# Estimates from a network trained on simulations (not calculations)

With ML-r2SCAN with HSE06 band edges, we obtain for Sb on the Y site (SbY) in Ag2 S4 Sb1 Y1 (P2/m, monoclinic) (optimal growth conditions for forming the defect) (remark: further charges may be stable) a defect formation energy at mid-gap of -0.01 eV.

Calculations on S on the Cd site (SCd) in cadmium mercury sulfide CdHg7S8 (F-43m, cubic) (optimal growth conditions for forming the defect) with ML-r2SCAN with HSE06 band edges (remark: further charges may be stable) yield a defect formation energy at mid-gap of 1.17 eV.

Calculations on a Nb atom occupying a Sn lattice site (NbSn) in zinc tin sulfide Zn2SnS4 (I-42m, tetragonal) (optimal growth conditions for forming the defect) with ML-r2SCAN+rVV10 with HSE06 band edges (remark: further charges may be stable) yield a defect formation energy at mid-gap of 1.40 eV.

Calculations on a P atom occupying a S lattice site (PS) in Ba1 Ge4 Pd2 S6 (Pbca, orthorhombic) (optimal growth conditions for forming the defect) with ML-r2SCAN with HSE06 band edges (remark: further charges may be stable) yield a defect formation energy at mid-gap of 0.90 eV.

Calculations on La on the vanadium site (La_V) in cesium lanthanum vanadium oxide CsLaV2O7 (P63/mmc, hexagonal) (optimal growth conditions for forming the defect) with ML-r2SCAN with HSE06 band edges (remark: further charges may be stable) yield a defect formation energy at mid-gap of 3.76 eV.

Calculations on a vacant O site (VO) in As1 Ba3 O8 P1 (R-3m, rhombohedral) (optimal growth conditions for forming the defect) with ML-r2SCAN with HSE06 band edges (remark: further charges may be stable) yield a defect formation energy at mid-gap of 0.88 eV.

With ML-r2SCAN with HSE06 band edges, we obtain for S on O's site in MgCuOS (Pnma) (in the growth that favours it most) (remark: further charges may be stable) a defect formation energy at mid-gap of 2.00 eV.

Calculations on a B atom occupying a C lattice site (BC) in C27 Ru1 Si26 (F-43m, cubic) (optimal growth conditions for forming the defect) with ML-r2SCAN with HSE06 band edges (remark: further charges may be stable) yield a defect formation energy at mid-gap of 1.16 eV.

With ML-r2SCAN with HSE06 band edges, we obtain for a Sc atom occupying a Cd lattice site (ScCd) in cadmium beryllium sulfide Cd4BeS5 (I-4, tetragonal) (optimal growth conditions for forming the defect) (remark: further charges may be stable) a defect formation energy at mid-gap of 0.17 eV.

With ML-r2SCAN with HSE06 band edges, we obtain for As on O's site in Ca5SrO6 (C2/m) (in the growth that favours it most) (remark: further charges may be stable) a defect formation energy at mid-gap of 3.86 eV.

With ML-r2SCAN with HSE06 band edges, we obtain for N on O's site in Ba3Sc4O9 (R-3m) (in the growth that favours it most) (remark: further charges may be stable) a defect formation energy at mid-gap of 1.52 eV.

Calculations on a vacant S site (VS) in potassium cobalt iridium sulfide K4CoIr3S8 (R-3m, rhombohedral) (optimal growth conditions for forming the defect) with ML-r2SCAN+rVV10 with HSE06 band edges (remark: further charges may be stable) yield a defect formation energy at mid-gap of 1.97 eV.

With ML-r2SCAN with HSE06 band edges, we obtain for a vacant Y site (VY) in yttrium gallium oxide Y4Ga2O9 (P21/c, monoclinic) (optimal growth conditions for forming the defect) (remark: further charges may be stable) a defect formation energy at mid-gap of 2.80 eV.

With an ML model of the study of a defect (r2SCAN, against HSE06's band edges), we obtain for an Ag atom occupying a Sr lattice site (AgSr) in strontium molybdenum oxide Sr3MoO6 (R-3, rhombohedral) (remark: further charges may be stable) a defect formation energy (DFE) with EF at the center of the band gap, under defect-favoring growth conditions of 1.60 eV.

With ML-r2SCAN with HSE06 band edges, we obtain for Ge on the P site (GeP) in Ba1 Ge28 P40 Sr3 (P1, triclinic) (optimal growth conditions for forming the defect) (remark: further charges may be stable) a defect formation energy at mid-gap of 0.53 eV.

With ML-r2SCAN with HSE06 band edges, we obtain for an interstitial Se atom (Se_i) in γ-B (optimal growth conditions for forming the defect) (remark: further charges may be stable) a defect formation energy at mid-gap of 6.47 eV.

Calculations on a F atom occupying a Se lattice site (FSe) in Al1 As1 Se1 Zn1 (R3m, rhombohedral) with an ML model of the study of a defect (r2SCAN, against HSE06's band edges) (remark: further charges may be stable) yield a defect formation energy (DFE) with EF at the center of the band gap, under defect-favoring growth conditions of 1.84 eV.

With ML-r2SCAN with HSE06 band edges, we obtain for a vacant Ga site (VGa) in As1 Ga1 Si1 (Imm2, orthorhombic) (optimal growth conditions for forming the defect) (remark: further charges may be stable) a defect formation energy at mid-gap of 2.23 eV.

With ML-r2SCAN+rVV10 with HSE06 band edges, we obtain for a F atom occupying a S lattice site (FS) in hafnium zirconium sulfide Hf3ZrS8 (R-3m, rhombohedral) (optimal growth conditions for forming the defect) (remark: further charges may be stable) a defect formation energy at mid-gap of 0.27 eV.

Calculations on a Cu atom occupying an Al lattice site (CuAl) in yttrium aluminum oxide YAl3O6 (Ia-3, cubic) with an ML model of the study of a defect (r2SCAN, against HSE06's band edges) (remark: further charges may be stable) yield a defect formation energy (DFE) with EF at the center of the band gap, under defect-favoring growth conditions of 0.27 eV.

With ML-r2SCAN with HSE06 band edges, we obtain for B on As's site in B2AsP (Cmmm) (in the growth that favours it most) (remark: further charges may be stable) a defect formation energy at mid-gap of 2.17 eV.

Calculations on a Dy atom occupying a Hf lattice site (DyHf) in Hf1 O1 S1 (P213, cubic) (optimal growth conditions for forming the defect) with ML-r2SCAN with HSE06 band edges (remark: further charges may be stable) yield a defect formation energy at mid-gap of 0.29 eV.

With ML-r2SCAN with HSE06 band edges, we obtain for Al on Zn's site in ZnMo2O7 (P21) (in the growth that favours it most) (remark: further charges may be stable) a defect formation energy at mid-gap of -0.03 eV.

With ML-r2SCAN with HSE06 band edges, we obtain for Tl on Pb's site in PbUO4 (Pbcm) (in the growth that favours it most) (remark: further charges may be stable) a defect formation energy at mid-gap of 0.21 eV.

Calculations on Cr on Ga's site in SrGa2Ge2O8 (P21/c) (in the growth that favours it most) with ML-r2SCAN with HSE06 band edges (remark: further charges may be stable) yield a defect formation energy at mid-gap of 0.79 eV.

Calculations on N on O's site in SrLa4Al4TiO15 (Pmma) with an ML model of the study of a defect (r2SCAN, against HSE06's band edges) (remark: further charges may be stable) yield a defect formation energy (DFE) with EF at the center of the band gap, under defect-favoring growth conditions of 1.67 eV.

With ML-r2SCAN with HSE06 band edges, we obtain for Tl on Pb's site in Pb5ZrTi4O15 (Cmm2) (in the growth that favours it most) (remark: further charges may be stable) a defect formation energy at mid-gap of -0.03 eV.

Calculations on a Br atom occupying an O lattice site (BrO) in calcium hafnium oxide Ca6HfO8 (Fm-3m, cubic) (optimal growth conditions for forming the defect) with ML-r2SCAN with HSE06 band edges (remark: further charges may be stable) yield a defect formation energy at mid-gap of -0.02 eV.

Calculations on a Fe atom occupying a C lattice site (FeC) in Al4 C4 Si1 (Pnnm, orthorhombic) (optimal growth conditions for forming the defect) with ML-r2SCAN with HSE06 band edges (remark: further charges may be stable) yield a defect formation energy at mid-gap of 3.21 eV.

With ML-r2SCAN+rVV10 with HSE06 band edges, we obtain for O on Se's site in Hg3Ga2Se6 (R3) (in the growth that favours it most) (remark: further charges may be stable) a defect formation energy at mid-gap of 0.90 eV.

With an ML model of the study of a defect (r2SCAN+rVV10, against HSE06's band edges), we obtain for Al on V's site in V2O5 (C2/m) (remark: further charges may be stable) a defect formation energy (DFE) with EF at the center of the band gap, under defect-favoring growth conditions of 2.97 eV.

Calculations on a F atom occupying an O lattice site (FO) in zirconium oxide ZrO2 (Pbca, orthorhombic) (optimal growth conditions for forming the defect) with ML-r2SCAN with HSE06 band edges (remark: further charges may be stable) yield a defect formation energy at mid-gap of -1.68 eV.